AgScO2 (0001) [R-3m]/ZnAl2Te4 (100) [I-4] heterointerface / ML-r2SCAN+rVV10 with HSE06 band edges / valence offset (film less substrate): 0.23 eV
Fm-3m LiBr(100) on Pn-3m Cu2O(110) / ML-r2SCAN+rVV10 with HSE06 band edges / valence offset (film less substrate): -2.27 eV